A fitted model's guesses (not simulated directly).

La2In2Bi6S15 (lanthanum indium bismuth sulfide) [Iba2] / ML-r2SCAN and r2SCAN+rVV10 / electronic part of the relative permittivity (εel) 9.4
ZrFeSi (zirconium iron silicide) [P-62m], interchange of one Si atom and one Fe atom, charge: 0 / ML-r2SCAN meta-GGA / energy cost of swapping two nearby atoms 1.96 eV
Ce2 O4 Sn1 Te1 [Pbcm] / ML-r2SCAN+U / hole mass 3.17 m_e
Ir4Sn5O18 (iridium tin oxide) [P321], (01-11) surface plane / ML-r2SCAN meta-GGA / surface formation energy 1.54 J/m2
K16Be5Te8 (potassium beryllium telluride) [P4/mmm], (1 0 1) surface plane / ML-r2SCAN meta-GGA / ionization energy 2.47 eV
Al2 Bi4 Cs1 Na1 Rb4(0 1 0) surface [Ibam] / ML-r2SCAN meta-GGA / ionization energy 2.07 eV
Ag2MgSnSe4 (silver magnesium tin selenide) [I-42m], vacancy-mediated Ag self-diffusion, ion charge: 1, path: the easiest / ML-HSE06 on a learned potential's paths / Em 0.61 eV
amorphous SiO2/HfO2 with a mixed-oxide dipole layer (75% Be, 25% Sm) / ML-r2SCAN meta-GGA (remark: a learned potential made the glass; this method failed a lab check; the HfO2 is largely crystalline) / threshold voltage shift ΔVth -0.114 V
ScAs/6H-SiC(0001) Schottky contact / ML-r2SCAN meta-GGA / interface energy E_int 2.04 J/m2
Au1 O7 S1 Sb5 [C2/m], neutral Sb vacancy (VSb), Sb-rich regime / ML-r2SCAN+rVV10 / formation enthalpy 2.67 eV
Ba4 O39 Sb18 Ti1 [P63/m] / ML-r2SCAN meta-GGA (remark: without LO-TO splitting) / highest optical phonon frequency at Γ 779 1/cm
TlCoTiS3 (thallium cobalt titanium sulfide) [P21/m], (0 1 0) surface plane, from the bulk band edges / ML-r2SCAN+rVV10 / ionization energy 4.45 eV